Output of a DFT surrogate for possibly hypothetical materials (not first-principles results)

ML-r2SCAN meta-GGA predicts that Ba4 Mg3 Sc1 (R$\bar{3}$m, #166) has a states at Fermi level of 1.01 per eV per atom.
ML-r2SCAN meta-GGA predicts that In7 Zn3 (Im$\bar{3}$m, #229) has a states at Fermi level of 0.386 per eV per atom.
ML-r2SCAN meta-GGA gives Ag1 In2 Ni6 (P$\bar{6}$2m, #189) a states at Fermi level of 0.80 per eV per atom.
ML-r2SCAN meta-GGA gives N10 Nb9 (Cmmm, #65) a states at Fermi level of 0.269 per eV per atom.